Provenance: each value below was estimated by a machine-learned model emulating the named method, and none was calculated or measured. Some random noise has been added.

The short answer is that the surrogate r2SCAN+rVV10 relaxed work of separation (impurity left on the energetically preferred surface) for the Ta(110)/polar orthorhombic hafnia-type HfO2(110) boundary decorated with 0.44 ML of O (remark: this method failed a lab check: a work of adhesion's change between two substrates) is about 1.7 J/m2.
According to surrogate r2SCAN, the relaxed separation work for the Sn(100)/ReB2(11-20) (rhenium diboride structure) interface with 6.2e14 atoms/cm² of F (remark: not checked against measurements) equals 1.0 J/m2.
Note that the surrogate r2SCAN interface segregation energy (lowest-energy interface site minus semiconductor bulk site) for the Hf4CuSi4/Si(110) interface with a substitutional N atom (remark: an idealized interface) is -2.97 eV.
The surrogate HSE06 number for the neutral-pair binding energy (positive when the pair is more stable than its separate neutral parts) of the 1NN complex of one Pd atom in an interstitial position with interstitial Na in SiGe, ordered as zinc blende (the real alloy is random) is 1.44 eV.
